Machine-learning estimates, not calculations

Bi(0001) on TiSi-ended Ti5Si3(10−11) (Mn5Si3 structure)
functional: ML-r²SCAN+rVV10
remark: this method has passed no lab check, and failed one on pairs that react
work of separation: 1.31 J/m²

monoclinic Pd5B2(201)/orthorhombic TlAgTe(001)
functional: ML-r²SCAN+rVV10
remark: this method failed a lab check: work of separation
work of separation: 1.83 J/m²

tetragonal Hf2Ge(101)/tetragonal AgGaS2(101)
functional: ML-r²SCAN+rVV10
remark: this method failed a lab check: work of separation
work of separation: 1.98 J/m²

orthorhombic NiSb2(010)/rhombohedral TlSbTe2(11-20)
functional: ML-r²SCAN+rVV10
remark: this method failed a lab check: work of separation
work of separation: 0.52 J/m²

tetragonal TaNi2(001)/trigonal SrMg2Bi2(10-11)
functional: ML-r²SCAN+rVV10
remark: this method failed a lab check: work of separation
work of separation: 1.76 J/m²

Pt3Sn(111)/TaN(10−10) (tungsten carbide type) interface
functional: ML-r²SCAN+rVV10
remark: this method has passed no lab check, and failed one on pairs that react
work of separation: 1.57 J/m²

orthorhombic Zn2SnO4(001) [spinel (100)]/cubic Na3OCl(100)
functional: ML-r²SCAN+rVV10
work of separation: 1.77 J/m²

cubic TiTc(100)/hexagonal Hf(10-11)
functional: ML-r²SCAN+rVV10
work of separation: 5.77 J/m²

cubic SrHg(110)/tetragonal RuO2(100)
functional: ML-r²SCAN+rVV10
work of separation: 2.59 J/m²

orthorhombic IrSi(101)/tetragonal CuGaSe2(101)
functional: ML-r²SCAN+rVV10
remark: this method failed a lab check: work of separation
work of separation: 1.29 J/m²

hexagonal PdTe(10-11)/tetragonal Hf2Ge(101)
functional: ML-r²SCAN+rVV10
work of separation: 2.57 J/m²

cubic LaMg(111)/hexagonal BaAg5(0001)
functional: ML-r²SCAN+rVV10
work of separation: 2.27 J/m²